Estimates, from a fitted model

For each compound: ML-estimated thermal conductivity [W/(m K)]; ML-estimated bulk modulus K [gigapascals]; ML-estimated mean atomic volume [Å³]
SrAsPbS3F (space group P4/nmm), 0.71 34.8 23.4
Ca0.9Mg0.1CO3 (space group R-3c), 2.9 76 11.66
SrPb(SeO3)2, 1.2 42.2 16.43
EuMg2Ag2 intermetallic, 33 39.7 24.6
Mg3Al2Si2.25Ge0.75O12, 3.6 164 9.57
neodymium praseodymium copper arsenide Nd0.94Pr0.06Cu1.06As2, 13 89 19.66
sodium indium zinc phosphide Na3In0.9Zn0.1P2, 1.6 32.2 23.4
strontium aluminum nitride Sr3Al2N4, 2.7 101 15.54
Cs3Sb2Br6Cl3, 0.31 13.8 36.3
lithium yttrium lutetium fluoride LiY0.18Lu0.82F4, 3.8 85 11.65
indium lead sulfide In3Pb2S2, 5.1 37.4 27.1
strontium bismuth bromide SrBiBr5, 0.35 17.6 33.8
CaMgGeO4, 3.7 97 13.04
Cu0.05Fe1.95SiSe4, 2.0 42.4 21.6
calcium tantalum nickel selenide Ca4Ta2NiSe10, 0.8 45.7 23.9
scandium mercury fluoride Sc0.02Hg0.98F, 1.3 41.7 18.42